Estimates, from a fitted model

For each compound: ML-estimated volume per atom [Å³/atom]; ML-estimated formation energy [eV/atom]
Na3GaP3NO9 = 12.49 -2.35
ErIrAg5 = 17.88 -0.13
RbLi2Y2B3O9 = 11.99 -3.02
Rb3Mo2I9 = 39.3 -0.97
Ca3Si8 = 19.66 -0.30
TiCo2Te2 = 18.91 -0.48
TbTiCr11 = 13.78 0.04
GaSe2 = 25.5 -0.61
LuOF = 12.65 -4.18
C10H3Br2F2ON2 = 13.41 -0.10
TeCl = 31.0 -0.36
Nd2As3H5O10 = 12.32 -1.89
cubic Ag3Sc (space group Pm-3m) = 17.90 -0.20
LiBa4(BP2)3 = 25.3 -0.88
Ce2Ga9CoSi2 = 18.27 -0.46
Ca2In2Sb4H8Se19 = 23.4 -0.39
LiTlB4O7 = 11.65 -2.40
Li2Ba0.9073Sr0.0478Fe0.03O2 = 13.56 -2.36
Cs2MgV4H8O16 = 13.03 -1.93
monoclinic Sr3Ge2S4 (space group P21/c) = 25.7 -1.58
BiBMoO6 = 12.63 -1.99
SbTaH4Cu2CS3 = 15.18 -0.31
BaCe2CoO5 = 14.85 -3.09
Sr3Sn1.96Bi1.04Se8 = 28.4 -1.18
RhB2 = 8.92 -0.26
monoclinic LiInBP2HO9 (space group P21/c) = 10.82 -2.37
B0.5C1.5CoY (space group Amm2) = 12.06 -0.48
orthorhombic Fe1.8Ni0.2GeO4 (space group Pnma) = 10.98 -1.72
BaBiSe2F = 27.0 -1.86
Tl2SeCl6 = 27.1 -0.75
orthorhombic K2HLaB2O6 (space group Pbcm) = 13.29 -2.68
Na5Br2N = 23.7 -0.95